Machine-learning estimates, not calculations

Crystal  Symmetry  System  Functional  Remark  Result
h-BN  -  interstitial Be and the Mo_B substitutional defect side by side  ML-HSE06  shallow levels aren't counted  ε(+2/+1) referenced to the valence band edge 1.77 eV
4H-SiC  -  nearest-neighbour configuration of Mg on the Si sublattice and B occupying one C site  estimated HSE06  shallow levels aren't counted  +2/+1 level, VBM-referenced 0.11 eV
Hf0.5Zr0.5O2 in hafnia's polar orthorhombic form, with Hf and Zr in alternate (001) planes  -  Cu interstitial beside Si at a Hf site  estimated HSE06  shallow levels aren't counted  transition level above valence band (+2/+1) 2.5 eV
rutile TiO2  -  Y on the Ti sublattice with one Ga atom in place of a host Ti atom as its nearest neighbour  ML-predicted HSE06  shallow levels aren't counted  E(0/-2) − E_VBM 0.64 eV
beta-Si3N4  P63/m  nearest-neighbor pair of Ti at a Si site and Ba at a Si site  ML-estimated HSE06  shallow levels aren't counted  ε(0/-1) − E_V 1.97 eV
α-Al2O3  -  substitutional C on the O sublattice next to Te at an O site  estimated HSE06  shallow levels aren't counted  thermodynamic charge transition level (-1/-2) from the valence band 5.25 eV
wurtzite GaN  P63mc  Sn at a site normally held by Ga as a nearest neighbour of interstitial Cl  ML-predicted HSE06  shallow levels aren't counted  ε(+1/0) above the valence band maximum 1.95 eV
alpha-quartz SiO2  P3221  Na at an interstitial site adjacent to a single H interstitial  ML-predicted HSE06  shallow levels aren't counted  E(+2/0) − E_VBM 3.68 eV